monolayer Bi2Te3 on Os(0001) by ML-r2SCAN+rVV10 with HSE06 band edges (remark: this method failed a lab check) => barrier height Φ$_{Bn}$ -0.68 eV
Ir (111)–ML phosphorene interface by ML-r2SCAN+rVV10 with HSE06 band edges (remark: this method failed a lab check) => barrier height Φ$_{Bn}$ 0.39 eV
ZrN (100)–ML arsenene interface by ML-r2SCAN+rVV10 with HSE06 band edges (remark: this method failed a lab check) => barrier height Φ$_{Bn}$ 0.31 eV
monolayer WSSe (Se side down) on AuIn2(111) by ML-r2SCAN+rVV10 with HSE06 band edges (remark: this method failed a lab check) => barrier height Φ$_{Bn}$ 0.87 eV
monolayer α-In2Se3 (octahedral In down) on Y(10-10) by ML-r2SCAN+rVV10 with HSE06 band edges (remark: this method failed a lab check) => barrier height Φ$_{Bn}$ 0.03 eV
monolayer phosphorene on Ti(10-11) by ML-r2SCAN+rVV10 with HSE06 band edges (remark: this method failed a lab check) => barrier height Φ$_{Bn}$ 0.94 eV
NbN (100)–ML arsenene interface by ML-r2SCAN+rVV10 with HSE06 band edges (remark: this method failed a lab check) => barrier height Φ$_{Bn}$ 0.34 eV
monolayer BiOI on 1T-TaSe2 by ML-r2SCAN+rVV10 with HSE06 band edges (remark: this method failed a lab check) => barrier height Φ$_{Bn}$ 0.20 eV
Au (111)–ML WSi$_2$N$_4$ interface by ML-r2SCAN+rVV10 with HSE06 band edges (remark: this method failed a lab check) => barrier height Φ$_{Bn}$ 1.56 eV
TiSe$_2$–ML WSe$_2$ interface by ML-r2SCAN+rVV10 with HSE06 band edges (remark: this method failed a lab check) => barrier height Φ$_{Bn}$ 1.80 eV
Pt (111)–ML MoSi$_2$N$_4$ interface by ML-r2SCAN+rVV10 with HSE06 band edges (remark: this method failed a lab check) => barrier height Φ$_{Bn}$ 1.39 eV
Ti (0001)–ML SnO interface by ML-r2SCAN+rVV10 with HSE06 band edges (remark: this method failed a lab check) => barrier height Φ$_{Bn}$ 1.63 eV